Neural-network predictions for possibly hypothetical materials:

| Formula | Symmetry | Case | Method | Remark | Donor ionization energy (1+/0) [eV] |
|---|---|---|---|---|---|
| Zn2V2O7 | C2/c | Cl on O's site | ML-r²SCAN with HSE06 band edges | further charges may be stable | 1.69 |
| Sr3Al2P4 | C2/c | sulfur at the phosphorus position | ML-r²SCAN with HSE06 band edges | further charges may be stable | 0.06 |